Machine-learning estimates for real and hypothetical materials:

We ran ML-r²SCAN with hybrid band edges on the interface between Hf0.5Y0.5O1.07N0.46 and Si (remark: a learned potential made the glass; this method failed a lab check) and found that its conduction band offset (Hf0.5Y0.5O1.07N0.46 minus Si) is 1.22 eV.
We ran ML-HSE06 + SOC on the Hg0.6875Zn0.3125Se0.75Te0.25–In0.125Al0.875Sb heterointerface on ZnTe(001) (remark: this method failed a lab check) and found that its valence-band offset (Hg0.6875Zn0.3125Se0.75Te0.25 minus In0.125Al0.875Sb) is -0.45 eV.
We ran an ML model of a dielectric-dependent hybrid + SOC on the β-Al1.5In0.5O3–β-In0.5Ga1.5O3 heterointerface on β-Ga2O3(010) (remark: this method failed a lab check) and found that its valence-band offset (β-Al1.5In0.5O3 minus β-In0.5Ga1.5O3) is -0.26 eV.
We ran ML-r2SCAN on Ca8MgCO19 in P-1 and found that its hole effective mass is 7.2 mₑ.